Task: estimate the ML-r²SCAN with hybrid band edges result for amorphous Ga0.7Si0.3O2.35/GaN (remark: a learned potential made the glass; this method failed a lab check).
Answer: electron barrier 1.61 eV

Q: What does ML-r²SCAN with hybrid band edges give for amorphous In2Ti2O7 on 4H-SiC (remark: a learned potential made the glass; this method failed a lab check)?
A: The electron barrier is -0.78 eV.

Q: What does ML-r²SCAN with hybrid band edges give for amorphous Ta0.8Si0.2O1.46N0.63/GaN (remark: a learned potential made the glass; this method failed a lab check)?
A: The electron barrier is 0.85 eV.

Task: estimate the ML-r²SCAN with hybrid band edges result for amorphous Al0.9Pr0.1O1.5/Si (remark: a learned potential made the glass; this method failed a lab check; 4f levels left out).
Answer: electron barrier 1.67 eV

Task: estimate the ML-r²SCAN with hybrid band edges result for amorphous Zr0.7Al0.3O1.59N0.18/single-layer WS2 (remark: a learned potential made the glass; this method failed a lab check).
Answer: electron barrier 1.46 eV

Q: What does ML-r²SCAN with hybrid band edges give for amorphous Al0.6Sc0.4O1.5 on monolayer MoTe2 (remark: a learned potential made the glass; this method failed a lab check)?
A: The electron barrier is 1.97 eV.

Task: estimate the ML-r²SCAN with hybrid band edges result for amorphous Sr0.5Nb0.5O1.5N0.17/GaN (remark: a learned potential made the glass; this method failed a lab check).
Answer: electron barrier 1.44 eV

Q: What does ML-r²SCAN with hybrid band edges give for amorphous Ga0.7Al0.3O1.09N0.27/single-layer MoTe2 (remark: a learned potential made the glass; this method failed a lab check)?
A: The electron barrier is 0.03 eV.

Task: estimate the ML-r²SCAN with hybrid band edges result for amorphous Ta1O1.82N0.45 on GaN (remark: a learned potential made the glass; this method failed a lab check).
Answer: electron barrier 0.81 eV

Task: estimate the ML-r²SCAN with hybrid band edges result for amorphous Ti0.3Zr0.7O2/3C-SiC (remark: a learned potential made the glass; this method failed a lab check).
Answer: electron barrier 1.41 eV

Q: What does ML-r²SCAN with hybrid band edges give for amorphous Zn0.6Al0.4O1.2/single-layer MoS2 (remark: a learned potential made the glass; this method failed a lab check)?
A: The electron barrier is 1.34 eV.

Q: What does ML-r²SCAN with hybrid band edges give for amorphous GaN0.39O0.91/4H-SiC (remark: a learned potential made the glass; this method failed a lab check)?
A: The electron barrier is -1.25 eV.